Estimates, from a fitted model

Columns: ML-estimated Young's modulus [GPa]; ML-estimated bulk modulus K [gigapascals]; ML-estimated thermal conductivity k [W/(m K)]
Bi₀.₇Tl₁.₃Te₃ (No. 166) 36.5, 29.3, 0.63
Ge₂CdTb₂ 129, 81, 14
WVNb (No. 229) 179, 233, 54
CuCoCr 208, 164, 27
Zn₀.₆₆Cu₀.₃₄ 128, 99, 140
Er₀.₈Hf₀.₂ 75, 51, 11
Yb2Sr3Cl2O5 108, 76, 2.8
C₃Cr₂Ce₂ 173, 142, 5.3
SmMn2Sn0.4As1.6 101, 69, 2.7
Zr1.9Hf0.1SnC 200, 146, 26
Ru₇Fe (No. 139) 437, 291, 57
Mo₂CoNbO₈ 189, 182, 3.2
WTiHfC₃ 480, 285, 17
Ge₀.₉₇Ga₀.₀₃Te 54, 36.5, 1.8
Ho₂SO₆ 134, 133, 3.6
RhMnZr 147, 146, 10
Ge₅Pd₆ 129, 142, 16
CeRh₂Sb₀.₉₂Ge₁.₀₈ 146, 116, 3.0
Nb₀.₉₇Cr₂.₀₃ 208, 231, 27
Gd₀.₉₆Lu₀.₀₄ 55, 38.5, 6.9
EuCo₁.₁Ni₀.₉As₂ 96, 55, 11
Ti₀.₃₆Ta₀.₄₃Mg₀.₀₁₀₅V₀.₁₉₉₅C 495, 282, 18
Ni₃Ti₄SrO₁₂ 263, 200, 2.9
Ga₂SrS₄ 61, 40.9, 2.1
Pt₀.₉Rh₀.₁ 184, 271, 52
Ti₀.₈₆In₀.₁₄ 127, 106, 6.3
Rb₄O 5.1, 5.6, 13
Ti₀.₂₁Zr₀.₇₉B₂ 524, 235, 90
Ba₀.₄₂Ni₄Sb₄.₅₁Sn₇.₄₉ 108, 83, 22
Nb₃W 137, 200, 70
SiC₁.₀₁₇Ga₀.₀₁₄₂Al₀.₀₀₀₈ 420, 211, 200
Ta₀.₂₃Mn₂.₇₇ 208, 141, 6.0